At the ML-DFT (r2SCAN) level, CsLaSiO4 (Pnma) (remark: without LO-TO splitting) shows an ω$_{max}$(Γ) of 978 1/cm. At the ML-HSE06 + SOC level, Zn0.5Cd0.5S0.375Se0.625/In0.375Al0.625As on GaAs(001) (remark: this method failed a lab check) shows a conduction band offset of In$_{0.375}$Al$_{0.625}$As with respect to Zn$_{0.5}$Cd$_{0.5}$S$_{0.375}$Se$_{0.625}$ of 0.63 eV.